Estimated by a model fitted to DFT

crystal & theory & remark & interfacial work of separation [J/m^2] \\
\hline
Fm3̄m ScS (100) deposited on R3̄c PrAlO₃ (112̄0) & ML-predicted r²SCAN+rVV10 & this method failed a lab check: work of separation & 1.14 \\
K(110) on B-ended ZrB2(0001) (aluminium diboride structure) & ML-predicted r²SCAN+rVV10 & this method has passed no lab check, and failed one on pairs that react & 2.07 \\
Cmcm Zr3AlN(001) on Cm B4C(010) & ML-predicted r²SCAN+rVV10 & this method failed a lab check: work of separation & 4.19 \\
Pm-3m CsHgF3(100) on Pm-3m KZnF3(100) & ML-predicted r²SCAN+rVV10 & - & 0.75 \\